These calculated values have been blurred a little, so none is exact

S substituting for C as a nearest neighbour of Ga on the Si sublattice in 4H-SiC was studied in approximate HSE06, where its +1/0 level relative to the VBM equals 3.85 eV.
Within approximate HSE06, the La-on-Zr substitution paired with F at an interstitial site at nearest-neighbour distance in m-ZrO2 (remark: the host may rearrange around La_Zr–F_i(0)) is found to have a transition level above valence band (0/-2) of 1.99 eV.
Au on Si's site next to Te on Si's site in diamond cubic Si [Fd-3m] was studied in approximate HSE06, where its transition level for 0/-1 relative to the VBM equals 1.11 eV.
The Be_Ga-V_Ga complex in wurtzite GaN was studied in approximate HSE06 (remark: Be_Ga–v_Ga(-4) may not be converged; Be_Ga–v_Ga can rearrange into a lower defect), where its transition level for -3/-4 relative to the VBM equals 3.01 eV.
Within approximate HSE06, a vacancy left by a missing Ga atom paired with substitutional Zr on the Ga site at nearest-neighbour distance in β-Ga2O3 (remark: the host may rearrange around Zr_Ga–v_Ga(+1); Zr_Ga–v_Ga can rearrange into a lower defect) is found to have a thermodynamic charge transition level (+1/0) from the valence band of 1.87 eV.
Within approximate HSE06, an extra, interstitial O atom next to an O atom at an interstitial site in monoclinic HfO2 (remark: O_i–O_i(0) is lower with its parts further apart) is found to have a ε(0/-2) referenced to the valence band edge of 2.28 eV.
Within approximate HSE06, the first-neighbour pair formed by one Sc atom in place of a host Al atom and a vacant N site in 2H-AlN is found to have a ε(+2/+1) above the valence band maximum of 1.33 eV.
N on O's site next to interstitial F in alpha-quartz SiO2 was studied in approximate HSE06 (remark: N_O–F_i can rearrange into a lower defect), where its ε(-1/-2) above the valence band maximum equals 5.3 eV.
Within approximate HSE06, a complex of Al at a Hf site and Ta in place of one Hf atom in HfZrO4 [Pc] (an ordered alloy) is found to have a transition level above valence band (-1/-2) of 4.97 eV.
Arsenic substituting for carbon next to nitrogen in place of one carbon atom in cubic diamond (C) was studied in approximate HSE06, where its energy of the +1/0 transition above the valence band top equals 3.2 eV.
A nearest-neighbor pair of Ti at an Al site and substitutional C on the O sublattice in α-Al2O3 was studied in approximate HSE06, where its location of ε(+1/0) above the valence band edge equals 2.85 eV.
Within approximate HSE06, a complex of nitrogen at an oxygen site and a H_i interstitial in orthorhombic Si2N2O is found to have a ε(+1/0) above the valence band maximum of -0.33 eV.
A single P atom replacing Ge and As at a site normally held by Si on neighbouring sites in zinc-blende SiGe (an ordered alloy) was studied in approximate HSE06 (remark: As_Si–P_Ge(+2) can rearrange into a lower defect; As_Si–P_Ge can rearrange into a lower defect), where its transition level for +2/+1 relative to the VBM equals 0.64 eV.
Within approximate HSE06, a Hf_Y substitution paired with an O_i interstitial in bixbyite Y2O3 is found to have a thermodynamic charge transition level (+2/+1) from the valence band of 0.31 eV.
Ti on the In site next to a vacancy on the O site in bixbyite In2O3 was studied in approximate HSE06, where its thermodynamic charge transition level (+3/+1) from the valence band equals 2.18 eV.
Nitrogen at an oxygen site beside nitrogen at an oxygen site in wurtzite ZnO [P63mc] was studied in approximate HSE06 (remark: the host may rearrange around N_O–N_O(+3)), where its E(+3/+2) − E_VBM equals 0.65 eV.